Output of a DFT surrogate.

Calculations on orthorhombic BaZnF4 (010) covered by hexagonal VP (10-10) with ML-r²SCAN+rVV10 (remark: this method failed a lab check) yield a work of separation of 0.33 J/m².
Calculations on P-3m1 La2O3(0001) on I4/mmm Sr2ZnN2(001) with ML-r²SCAN+rVV10 (remark: this method failed a lab check) yield a work of separation of 0.75 J/m².
With ML-r²SCAN+rVV10, we obtain for GaSe (0001) (P-6m2) covered by cubic Lu2O3 (110), coincidence cell 2 (remark: this method failed a lab check) a work of separation of 0.39 J/m².
Calculations on I4/m CsAgO(100) on Pnma GeSe(001) with ML-r²SCAN+rVV10 (remark: this method failed a lab check) yield a work of separation of 0.47 J/m².